| Crystal | Symmetry | Case | Theory | Remark | Result |
|---|---|---|---|---|---|
| Ga3AlP4 | #121 | phosphorus antisite on the aluminum site, under the most favorable growth conditions for the defect | ML-r2SCAN with HSE06 band edges | further charges may be stable | ΔH_f (E_F = E_VBM + E_g/2) 1.8 eV |
| Zr5Hg4 | #193 | - | ML-r2SCAN, quasi-harmonic to first order | - | mean linear thermal expansion coefficient at 300 K from r2SCAN 11 ppm/K |
| carbon (C) | #194 | dilute Ag impurity | ML-r2SCAN+rVV10 | - | dissolution energy from the elemental solute 7.6 eV |
| amorphous Hf85Lu15 oxide | - | - | ML-r2SCAN with HSE06's shift | a learned potential made the glass; this method failed a lab check | estimated optical band gap (Tauc) 5.5 eV |
| Sr3Ga3SbSi2O14 | #150 | cobalt on the antimony site | ML-r2SCAN with HSE06 band edges | further charges may be stable | (1-/0) charge transition level above the VBM 1.9 eV |
| non-crystalline Si46B9C45 (density 2.629 g/cm³) | - | - | ML-r2SCAN+rVV10 | a learned potential made the glass | per-atom formation energy 0.2 eV atom⁻¹ |
| non-crystalline 37.8Y2O3·51.9SiO2·10.4Al2O3 | - | - | ML-r²SCAN | a learned potential made the glass | dielectric constant κ (static) 12 |
| Hf5Ti | #44 | - | ML-r²SCAN | - | estimated band gap E_g 0.0 eV |
| F-43m BAs(110)/Fm-3m K2S(111) heterojunction | - | - | ML-r2SCAN+rVV10 with HSE06 band edges | - | valence band discontinuity ΔE_v (positive if higher in BAs) -0.3 eV |
| BiTa3Se6 | Im-3 | - | ML-r²SCAN | - | ΔH_f -0.7 eV atom⁻¹ |
| Sr3Al3BiTe4S5 | C2/c | at 300 K | ML-r2SCAN+rVV10 | - | phonon thermal conductivity of the isotopically pure crystal 0.7 W m-1 K-1 |
| BaGaAlSe4 | #125 | - | ML-r2SCAN+rVV10, without spin-orbit coupling, averaged at 300 K, over all directions | - | mean hole effective mass m_h* 1.0 m_e |
| Ti2Al4Pd3Pt3 | Cm | - | ML-r²SCAN | - | Drude plasma frequency 2.7 eV |
| bcc arsenic | - | dilute Te impurity | ML-r²SCAN | - | dissolution energy from the elemental solute 0.2 eV |
| Mn2Si3Sn3Ge4O18 | #5 | - | ML-r2SCAN+U | - | electron band mass 0.9 m_e |
| Fm-3m MgSe(100) on Pnma NiGe(101) | - | - | ML-r2SCAN+rVV10 | this method failed a lab check | work of separation (WoS) 1.1 J m⁻² |
| 1L SnSe2 contacted by TaN(100) | - | - | ML-r2SCAN+rVV10 with HSE06 band edges | this method failed a lab check | electron barrier height 0.1 eV |
| Fm-3m Al(100) contact to C2/c MgGeO3(110) | - | - | ML-r2SCAN+rVV10 with HSE06 band edges | this method failed a lab check | electron barrier height 0.2 eV |
| CaHfSe3 | #85 | - | ML-r2SCANh | - | ΔH_f -1.8 eV atom⁻¹ |
| zirconium (Zr) | #194 | dilute Pd impurity | ML-r²SCAN | - | dissolution energy from the elemental solute -0.5 eV |
| yttrium(III) oxide (Y2O3) | #164 | carbon on the oxygen site | ML-HSE | further charges may be stable | (1-/0) charge transition level above the VBM 2.9 eV |
| I4/m Ti4O5(100) covered by Pm-3m KMgF3(100) | - | - | ML-r2SCAN+rVV10 | this method failed a lab check | work of separation (WoS) 1.3 J m⁻² |
| P-6m2 MoP(0001) on Cmc21 Si2N2O(110) | - | - | ML-r2SCAN+rVV10 | this method failed a lab check | work of separation (WoS) 2.7 J m⁻² |
| amorphous Si82Mg12Ta6 oxynitride with 27% N | - | - | an ML model of a learned potential | - | mass density 3.0 g/cm^3 |
| Au2CdCrTe4 | P-42m | - | ML-HSE06+D3 | - | ΔH_f -0.1 eV atom⁻¹ |
| Hf2ZrAl2 | #147 | - | ML-r²SCAN | - | Drude plasma frequency 2.9 eV |
| ZrCr2/Si(111) interface, with Ga segregation | - | - | ML-r2SCAN with HSE06 band edges | this method failed a lab check | electron barrier height 0.4 eV |
| Ag2Ni12P7 | #174 | - | ML-r²SCAN | - | B_0 184 GPa |
| non-crystalline Ge20Si9As7S64 | - | - | ML-r2SCAN+D3 | a learned potential made the glass | estimated bandgap without tail states 2.4 eV |
| SrCaNiTeO6 | #7 | (010) surface plane | ML-r²SCAN | - | VBM depth below vacuum 6.1 eV |
| Cmc21 Ge2ON2(110) on I-42d CuInSe2(101) | - | - | ML-r2SCAN+rVV10 with HSE06 band edges | - | valence band discontinuity ΔE_v (positive if higher in Ge2ON2) -2.0 eV |
| LaSc17Ir6O36 | P1 | (1-13) surface | ML-r²SCAN | - | surface energy 1.5 J m⁻² |